# Surrogate-model predictions for known or invented materials (not calculations)

formula	symmetry	case	method	remark	result
BL ReTe2Br2	-	-	ML-r2SCAN+rVV10	this method failed a lab check	work of separation 0.254 J/m²
Ba2Lu4Mg3Cd3S14	P3m1	N on S's site	ML-r2SCAN with HSE06 band edges	further charges may be stable	transition level above valence band (+1/0) 0.34 eV
amorphous CoNiTi (atomic ratio Co:Ni:Ti = 76:16:8)	-	-	ML-r²SCAN	a learned potential made the glass	density 8.53 g/cm³
amorphous La18.6Bi9.1Ta8.8O63.5	-	-	ML-r2SCAN+rVV10	a learned potential made the glass	Young's modulus 70 GPa
HfZrSe4	P-3m1, trigonal	(0001) surface	ML-r2SCAN+rVV10	-	surface energy 0.14 J/m²
C4H16I4N2O2Pb	P2_1/c, monoclinic	(100) surface, from the bulk band edges	ML-HSE06	-	ionization potential 5.99 eV
Al2Ga9As3O24	P-3	-	ML-r2SCANh	without LO-TO splitting	top optical phonon 859 cm⁻¹
Ca4ThZrO8	P4	-	ML-HSE06	-	estimated band gap 5.58 eV
GeS monolayer on an Ag(100) electrode	-	-	ML-r2SCAN+rVV10 with HSE06 band edges	this method failed a lab check	electron barrier 0.78 eV
calciotantite (CaTa4O11)	-	neutral O vacancy, O-rich growth conditions	ML-r²SCAN	-	defect formation energy 5.47 eV
hexagonal Mn5Ge3(10-10)/orthorhombic YF3(010) interface	-	-	ML-r2SCAN+rVV10	this method failed a lab check	work of separation 0.46 J/m²
Sm2La2Cu2TiO10	P2_1/c, monoclinic	-	ML-HSE06, on the structure from r2SCAN+U	-	electronic permittivity 4.88
GaAl3As4	P-43m	As vacancy, in the growth that favours it most	ML-r2SCAN with HSE06 band edges	further charges may be stable	formation energy with Fermi level in mid gap 3.33 eV
film of Ba(110) on WO3(−101)	-	-	ML-r2SCAN+rVV10 with HSE06 band edges	-	electron barrier -0.10 eV
LiAuZnSbS4	Pc	(010) surface	an ML model of the study of adsorption in HSE06 (starting from r2SCAN's structures)	-	adsorption energy of F by HSE06 0.48 eV
HfS2 monolayer on a Ti2CCl2 electrode	-	-	ML-r2SCAN+rVV10 with HSE06 band edges	this method failed a lab check	electron barrier 0.25 eV
NaCoBO3	P-1, triclinic	-	ML-r2SCAN+U	-	mean electron mass 7.4 electron masses
SnTi6N3	P2_1/m, monoclinic	(20-1) surface	ML-r²SCAN	-	surface energy 1.47 J/m²
BaTaNbO6	P-1, triclinic	-	ML-r2SCANh	-	estimated band gap 5.20 eV
Mn7AlZn3MoPd4	C2/m	(131) surface	ML-r²SCAN	-	surface energy 1.54 J/m²
LiGePS	R3m, rhombohedral	Ge vacancy, under the most favorable growth conditions for the defect	ML-r2SCAN with HSE06 band edges	further charges may be stable	formation energy with Fermi level in mid gap 2.17 eV
Sn4TeSe3	Pm, monoclinic	-	ML-DD-r2SCANH with spin-orbit coupling	-	estimated band gap 0.70 eV
amorphous TaNiAlSi (atomic ratio Ta:Ni:Al:Si = 37:36:9:18)	-	-	ML-r²SCAN	a learned potential made the glass; the modulus is about 15% above a fully relaxed glass's	Young's modulus 171 GPa
HfW2O8	P-4n2	-	ML-r²SCAN	-	electronic permittivity by r2SCAN 3.68